Estimates for ideal, clean interfaces

[ML-predicted r2SCAN+rVV10] P213 RuSi(100) on Pm-3m Ca3BiN(110): separation work = 1.64 J m⁻²
[ML-predicted r2SCAN+rVV10] P63/mmc Cd(0001) on Pm-3m YPd3(100): separation work = 2.66 J m⁻²
[ML-predicted r2SCAN+rVV10] P63/mmc Pt2Si3(10-10) on P63/mmc Os(10-10): separation work = 3.82 J m⁻²
[ML-predicted r2SCAN+rVV10] I-4 Ni3P(101) on Pm-3m TmAu(111): separation work = 3.13 J m⁻²
[ML-predicted r2SCAN+rVV10] P4/mmm MnPt(001) on Pm-3m SrHg(100): separation work = 2.61 J m⁻²
[ML-predicted r2SCAN+rVV10] C2/m Nb6C5(110) on Pm-3m TiIr3(100): separation work = 4.52 J m⁻²
[ML-predicted r2SCAN+rVV10] Pm-3m SrMg(110) on P213 PtAl(110): separation work = 2.6 J m⁻²
[ML-predicted r2SCAN+rVV10] Pnma LaGaO3(100) on R-3c NdAlO3(10-14): separation work = 3.3 J m⁻²
[ML-predicted r2SCAN+rVV10] Pnnm Pd2B(010) on R-3m YOF(0001) (remark: this method failed a lab check: work of separation): separation work = 0.52 J m⁻²
[ML-predicted r2SCAN+rVV10] I4/mcm W2B(101) on R-3m Ca2AsI(10-14) (remark: this method failed a lab check: work of separation): separation work = 1.67 J m⁻²
[ML-predicted r2SCAN+rVV10] P63/mcm Hf5Si3(0001) on Pm-3m ZrIr3(100): separation work = 5.32 J m⁻²
[ML-predicted r2SCAN+rVV10] P63/mcm Ti5Si3(10-10) on P4/nmm ZrSiSe(001): separation work = 2.27 J m⁻²
[ML-predicted r2SCAN+rVV10] Pm-3m Cu3Au(110) on Fd-3m HfW2(111): separation work = 4.33 J m⁻²
[ML-predicted r2SCAN+rVV10] Im-3m Cs(110) on I-42d CuAlS2(110) (remark: this method failed a lab check: work of separation): separation work = 0.8 J m⁻²
[ML-predicted r2SCAN+rVV10] film of Ir(111) on VSi2(0001) (remark: this method has passed no lab check, and failed one on pairs that react): ideal work of separation (W_sep) = 5 J m⁻²
[ML-predicted r2SCAN+rVV10] P4/mmm CuAu(110) on P21/m Ta2Se3(10-1): separation work = 0.91 J m⁻²
[ML-predicted r2SCAN+rVV10] Pnnm PtGe2(010) on I-42d AgGaS2(101) (remark: this method failed a lab check: work of separation): separation work = 1.03 J m⁻²
[ML-predicted r2SCAN+rVV10] R-3m PtTe(0001) on Fd-3m NdMg2(111): separation work = 1.94 J m⁻²
[ML-predicted r2SCAN+rVV10] P63/mmc Pt2Si3(0001) on Amm2 La4O4Se3(100) (remark: this method failed a lab check: work of separation): separation work = 1.09 J m⁻²
[ML-predicted r2SCAN+rVV10] I4/mcm Hf2Si(101) on Cmcm SrSn(010): separation work = 1.26 J m⁻²
[ML-predicted r2SCAN+rVV10] I4/m Hf5Te4(100) on Pnma Cr3C2(001): separation work = 1.94 J m⁻²
[ML-predicted r2SCAN+rVV10] R-3m HgIn(10-14) on P21/c Co2Al9(001): separation work = 1.74 J m⁻²
[ML-predicted r2SCAN+rVV10] P63/mmc BaAgP(11-20) on Pnma GeSe(100): separation work = 0.81 J m⁻²
[ML-predicted r2SCAN+rVV10] Pnma GeSe(100) on R-3m NaHoS2(10-11): separation work = 0.41 J m⁻²
[ML-predicted r2SCAN+rVV10] Fm-3m Rh(110) on I4mm BaSrTi2O6(100) [perovskite (110)] (remark: this method failed a lab check: work of separation): separation work = 1.71 J m⁻²
[ML-predicted r2SCAN+rVV10] P63/mmc Ti2GaN(0001) on Fd-3m ZnAl2O4(111) (remark: this method failed a lab check: work of separation): separation work = 3.57 J m⁻²
[ML-predicted r2SCAN+rVV10] Fm-3m LaH2(111) on R-3m TlBiS2(0001) (remark: this method failed a lab check: work of separation): separation work = 0.67 J m⁻²
[ML-predicted r2SCAN+rVV10] Pm-3m Sc3InN(100) on Pm-3m RuAl(100): separation work = 4.28 J m⁻²
[ML-predicted r2SCAN+rVV10] Pm-3m Ti3AlC(110) on Immm Sr2PdO3(001) (remark: this method failed a lab check: work of separation): separation work = 3.09 J m⁻²
[ML-predicted r2SCAN+rVV10] P-3m1 HfTe2(0001) on C2/m Ni3Sn4(100): separation work = 1.09 J m⁻²
[ML-predicted r2SCAN+rVV10] Fm-3m Pd(111) on Pm-3m Cu3Au(111): separation work = 3.77 J m⁻²
[ML-predicted r2SCAN+rVV10] Fm-3m Pt(100) on Fdd2 PdF4(010) (remark: this method failed a lab check: work of separation): separation work = 1.97 J m⁻²